Output of a DFT surrogate for materials that may not exist (not first-principles results).

ML-r²SCAN with HSE06 band edges gives a HfSi contact to GaN(0001) (remark: this method failed a lab check) an electron Schottky barrier of 0.51 eV.